Estimates, from a fitted model

# ML-estimated energy of formation [eV/atom]; ML-estimated volume per atom [Å³/atom]; ML-estimated Hill shear modulus [GPa]
CsGe$_{10}$: -0.05 23.5 30.0
NdAgRb$_2$Cl$_6$: -2.12 30.3 9.6
BiTeO$_4$F: -1.43 13.63 42.0
GdPr$_2$K$_2$ClO$_5$: -3.14 19.07 33.8
Au$_{11}$Sn$_2$: -0.04 17.65 19.6
aluminum tungstate: -2.52 15.36 37.9
ErIO: -2.99 23.4 25.2
WBa$_2$Se$_4$: -1.46 29.5 17.1
magnesium metaborate: -2.91 8.57 96
Fe2SiO5: -2.21 10.78 73
indium(III) chloride: -1.40 26.5 7.8
Cs3LiO2: -1.37 26.6 7.3
Cd$_2$Nb$_3$LiO$_{10}$: -2.46 12.43 51
La$_3$Zr: -0.06 33.2 17.3
Zn2O3: -1.26 10.66 50.1
CrPt4: -0.16 14.65 94